Estimated by a model fitted to DFT

Q: What does estimated HSE06 hybrid DFT give for the O–Zn complex (O_i–Zn_Zr) in monoclinic ZrO2 in #14?
A: The binding energy (Zn_Zr′′ + O_i× -> (Zn_Zr–O_i)′′, positive means attraction) is 0.47 eV.

Q: What does ML-HSE06 hybrid DFT give for the Li–Na complex (Li_i–Na_Ga) in wurtzite GaN?
A: The binding energy (Fermi energy at mid-gap, positive means attraction) is 1.39 eV.